ML estimates:

Q: What does ML-r²SCAN, quasi-harmonic to first order give for Nb1 O6 Sc1 Sn1 in Cmc2$_1$?
A: The mean linear thermal expansion coefficient at 300 K from r2SCAN is 4.5 ×10⁻⁶ K⁻¹.

Task: estimate the ML-r2SCAN result for Cu2 Ga10 Pt1 Ti7 in Pnnm.
Answer: plasma energy 2.42 eV

Q: What does ML-HSE06 + spin-orbit coupling give for the GaAsSb (12.5% Sb)/AlSb heterojunction grown on InP(001) (remark: this method failed a lab check)?
A: The valence band offset E$_v$(first layer) − E$_v$(second layer) is -0.15 eV.

Task: estimate the ML-r2SCAN result for the crystalline Ni$_3$Tc–Al$_2$O$_3$ interface, with 2 O/nm² at the interface (remark: a learned potential made the glass).
Answer: work of adhesion W$_{ad}$ for rigid separation 1.78 J m-2